Surrogate-model predictions

orthorhombic NiSi(111) deposited on TaN(10-10) (P-6m2)
functional: ML-estimated r2SCAN+rVV10
interfacial work of separation: 2.3 J/m²